Machine-learning estimates, not calculations

Calculations on P213 PtAl(110) on P6/mmm LaCu2(10-11) with ML-r²SCAN+rVV10 yield an ideal work of separation (W_sep) of 2.93 J m-2. With ML-r²SCAN+rVV10, we obtain for Pnma IrSi(011) on Pnma YAlO3(001) (remark: this method failed a lab check: work of separation) an ideal work of separation (W_sep) of 1.98 J m-2. With ML-r²SCAN+rVV10, we obtain for cubic Cr(100) on a cubic Ir2P(110) substrate an ideal work of separation (W_sep) of 4.03 J m-2. Calculations on cubic YIr2(100) on a tetragonal WO3(001) substrate with ML-r²SCAN+rVV10 (remark: this method failed a lab check: work of separation) yield an ideal work of separation (W_sep) of 2.76 J m-2. With ML-r²SCAN+rVV10, we obtain for P63/mmc SrAgP(0001) on P-6m2 GaSe(0001) an ideal work of separation (W_sep) of 0.61 J m-2. Calculations on the interface between Sr(001) and OsO2(101) (rutile type) with ML-r²SCAN+rVV10 (remark: this method has passed no lab check, and failed one on pairs that react) yield a separation work of 2.24 J m-2. With ML-r²SCAN+rVV10, we obtain for R-3m MgAl2Se4(0001) on F-43m YNiBi(110) an ideal work of separation (W_sep) of 0.37 J m-2. With ML-r²SCAN+rVV10, we obtain for rhombohedral Al2O3(0001) on a trigonal CaCd2Sb2(0001) substrate an ideal work of separation (W_sep) of 1.45 J m-2. Calculations on cubic Nb3Pt(110) on a cubic Ca2Nb2O7(110) substrate with ML-r²SCAN+rVV10 (remark: this method failed a lab check: work of separation) yield an ideal work of separation (W_sep) of 1.91 J m-2. With ML-r²SCAN+rVV10, we obtain for rhombohedral Ni3S2(10-11) on a hexagonal YSF(10-10) substrate (remark: this method failed a lab check: work of separation) an ideal work of separation (W_sep) of 0.55 J m-2. Calculations on C2/m Ni3Sn4(001) on Fm-3m GdSb(100) with ML-r²SCAN+rVV10 yield an ideal work of separation (W_sep) of 1.49 J m-2. With ML-r²SCAN+rVV10, we obtain for tetragonal PdHg(110) on a cubic SrCl2(111) substrate (remark: this method failed a lab check: work of separation) an ideal work of separation (W_sep) of 0.34 J m-2.